MgNi2Sn2 (P-3m1), (11-20) surface by an ML model of the study of adsorption in HSE06+D4 (starting from r²SCAN's structures) → adsorption energy of CO by HSE06+D4 -1.78 eV
tetragonal Co$_2$BaC$_2$(101) (P4/mbm, No. 127) by ML-RPBE → adsorption energy of S by RPBE -2.00 eV